Estimates, from a fitted model

Update: EuFeAsN (P4/nmm, tetragonal) ML-estimated volume resistivity is 5631 μΩ-cm.